Q: What does ML-r2SCAN meta-GGA give for hexagonal Nb4VSe8 (space group P63/mmc)?
A: The shear modulus G is 53 GPa.

Q: What does an ML model of a dielectric-dependent hybrid+SOC give for the La0.5Bi0.5YO3/LaInO3 interface grown on LaSc0.75In0.25O3(001) (remark: this method failed a lab check)?
A: The Ev(La0.5Bi0.5YO3) - Ev(LaInO3) is 0.74 eV.

Task: estimate the ML-r2SCAN+rVV10 result for a-Se0.72Ge0.14Te0.14 (remark: a learned potential made the glass).
Answer: ΔEf -0.04 eV/atom

Q: What does ML-r2SCAN meta-GGA give for orthorhombic KAlV2InF9 (space group Cmm2)?
A: The enthalpy of formation is -3.09 eV/atom.

Task: estimate the ML-r2SCAN meta-GGA result for cubic Nb3Sn(111) (space group Pm-3n).
Answer: WF 3.91 eV

Task: estimate the ML-r2SCAN meta-GGA result for a dilute Al solute in Zr (space group P63/mmc).
Answer: dissolution energy from the elemental solute -0.83 eV

Task: estimate the ML-r2SCAN with HSE06 band edges result for NbRh deposited on diamond(111) (remark: this method failed a lab check).
Answer: n-type Schottky barrier 4.10 eV

Task: estimate the ML-r2SCAN with hybrid band edges result for the interface between La0.7Si0.3O1.65 and GaN (remark: a learned potential made the glass; this method failed a lab check).
Answer: conduction-edge offset (La0.7Si0.3O1.65 relative to GaN) 2.35 eV

Q: What does ML-r2SCAN+rVV10 with HSE06 band edges give for Bi(0001) on LiGaO2(100) (β-NaFeO2 structure)?
A: The n-type Schottky barrier is 1.79 eV.

Q: What does ML-r2SCAN meta-GGA give for MoNi3 deposited on diamond(110)?
A: The energy per unit interface area is 3.81 J/m2.

Q: What does ML-RPBE give for the (111) surface of MnGa4 (space group C2/m)?
A: The H adsorption energy (RPBE) is -0.08 eV.

Task: estimate the ML-r2SCAN meta-GGA result for orthorhombic V2Si3As(130) (space group Cmcm).
Answer: WF 4.55 eV